Surrogate-model predictions

Compound; Functional; Remark; Ideal work of separation [J m⁻²]
cubic BaNbO3(111) grown on ε-GaSe(0001); surrogate r²SCAN+rVV10; this method failed a lab check: work of separation; 0.89
Co2Si-type Ni2Ge(100) grown on rhombohedral NaYS2(0001); surrogate r²SCAN+rVV10; this method failed a lab check: work of separation; 0.99
orthorhombic Pt2Ge3(100) grown on hexagonal Tc(0001); surrogate r²SCAN+rVV10; -; 3.32
hexagonal TiB2(0001) grown on ε-ZnO2H2(001); surrogate r²SCAN+rVV10; this method failed a lab check: work of separation; 3.11